Machine-learning estimates, not calculations

tetragonal CoPt(101) grown on hexagonal Ti2AlC(0001) / estimated r2SCAN+rVV10 / work of interfacial separation 5.19 J m⁻²
CsCl-type HoMg(110) grown on hexagonal Ta2AlC(0001) / estimated r2SCAN+rVV10 / work of interfacial separation 3.33 J m⁻²
F-43m GaAs(110) on Fm-3m Ba2MgWO6(110) / estimated r2SCAN+rVV10 / work of interfacial separation 0.74 J m⁻²
P63/mmc Pm(0001) on I4/m CsAgO(110) / estimated r2SCAN+rVV10 (remark: this method failed a lab check: work of separation) / work of interfacial separation 1.79 J m⁻²
tetragonal Cu2HgGeS4(001) grown on tetragonal copper cadmium tin sulfide (001) / estimated r2SCAN+rVV10 / work of interfacial separation 0.53 J m⁻²
orthorhombic Li2PdO2(001) grown on cubic aluminum phosphide (111)B / estimated r2SCAN+rVV10 / work of interfacial separation 0.38 J m⁻²
tetragonal dihafnium silicide (001) grown on hexagonal niobium gallium carbide (10-10) / estimated r2SCAN+rVV10 / work of interfacial separation 3.16 J m⁻²
hexagonal BaAg5(0001) grown on α-Ti2Se(010) / estimated r2SCAN+rVV10 / work of interfacial separation 1.94 J m⁻²
P4/mmm MnPd(110) on I4/mmm Pr2O2Te(101) / estimated r2SCAN+rVV10 (remark: this method failed a lab check: work of separation) / work of interfacial separation 1.12 J m⁻²
interface between calcium(001) and titanium monoboride (101) (FeB type) / estimated r2SCAN+rVV10 (remark: this method has passed no lab check, and failed one on pairs that react) / work of separation (WoS) 2.23 J m⁻²
P63/mmc Ti(10-11) on P63/mmc Nb2GaC(0001) / estimated r2SCAN+rVV10 / work of interfacial separation 4.9 J m⁻²
413 MAX phase AlTi4N3(0001) grown on orthorhombic scandium monosilicide (111) / estimated r2SCAN+rVV10 / work of interfacial separation 3.53 J m⁻²
rhombohedral NaInS2(10-14) grown on orthorhombic SrCaSi(001) / estimated r2SCAN+rVV10 / work of interfacial separation 1.11 J m⁻²
P63/mmc BaAgSb(0001) on P21/m TiS3(001) / estimated r2SCAN+rVV10 / work of interfacial separation 0.58 J m⁻²
body-centered cubic lithium(110) grown on silica(101) [I-42d] / estimated r2SCAN+rVV10 (remark: this method failed a lab check: work of separation) / work of interfacial separation 2.79 J m⁻²
Cmcm NiB(010) on Cmcm Fe3Al2Si4(001) / estimated r2SCAN+rVV10 / work of interfacial separation 3.69 J m⁻²
Ag(001) on KMgF3(110) (cubic perovskite structure) / estimated r2SCAN+rVV10 (remark: this method failed a lab check: a work of adhesion's change between two substrates) / work of separation (WoS) 0.46 J m⁻²
I4/mcm Co2B(211) on Pm-3m LaMg(110) / estimated r2SCAN+rVV10 / work of interfacial separation 3.31 J m⁻²
P4/mmm FePt(100) on Pnma Rb2ZnCl4(001) / estimated r2SCAN+rVV10 (remark: this method failed a lab check: work of separation) / work of interfacial separation 0.77 J m⁻²
P63/mmc Re(10-10) on P312 SrGeTeO6(11-20) / estimated r2SCAN+rVV10 (remark: this method failed a lab check: work of separation) / work of interfacial separation 3.06 J m⁻²
orthorhombic yttrium monosilicide (111) grown on CaF2-type nickel disilicide (111) / estimated r2SCAN+rVV10 / work of interfacial separation 2.15 J m⁻²
L12 ThRh3(100) grown on orthorhombic scandium digermanide (010) / estimated r2SCAN+rVV10 / work of interfacial separation 4.39 J m⁻²
P6/mmm YCu5(10-10) on P-43m Cu3NbS4(100) / estimated r2SCAN+rVV10 (remark: this method failed a lab check: work of separation) / work of interfacial separation 1.97 J m⁻²
cubic BaMoO3(100) grown on cubic ScPd3(110) / estimated r2SCAN+rVV10 / work of interfacial separation 2.42 J m⁻²
interface between calcium(111) and lithium tantalate (10−10) (lithium niobate type) / estimated r2SCAN+rVV10 (remark: this method failed a lab check: a work of adhesion's change between two substrates) / work of separation (WoS) 1.53 J m⁻²
tetragonal Mn2Au(001) grown on orthorhombic palladium monosilicide (111) / estimated r2SCAN+rVV10 / work of interfacial separation 3.22 J m⁻²
trigonal barium zincate (01-12) grown on tetragonal Cu2HgSiTe4(001) / estimated r2SCAN+rVV10 / work of interfacial separation 0.93 J m⁻²
Pnnm Ti2Se(100) on Pm-3m CsAu(110) / estimated r2SCAN+rVV10 (remark: this method failed a lab check: work of separation) / work of interfacial separation 1.32 J m⁻²
tetragonal PdHg(101) grown on orthorhombic lead bromide (001) / estimated r2SCAN+rVV10 (remark: this method failed a lab check: work of separation) / work of interfacial separation 0.52 J m⁻²
hexagonal LaGa2(10-12) grown on orthorhombic titanium monosilicide (110) / estimated r2SCAN+rVV10 / work of interfacial separation 2.21 J m⁻²
rock-salt niobium nitride (100) grown on bct indium(001) / estimated r2SCAN+rVV10 / work of interfacial separation 1.09 J m⁻²
β-Ta2N(10-10) grown on cubic Sc3InN(111) / estimated r2SCAN+rVV10 / work of interfacial separation 3.6 J m⁻²